Rough figures, taken from calculations and perturbed at random

We ran approximate HSE06 on the H_i-N_i pair in m-HfO2 (remark: H_i–N_i can rearrange into a lower defect; N_i can rearrange into a lower defect) and found that its complex binding energy, H_i(+1) + N_i(+3) → H_i–N_i(+4) is -0.47 eV.